ML-DFT-r2SCAN gives La20Zr3Ag3CF in Cmmm, No. 65 a reflectance (550 nm) of 66.2 %.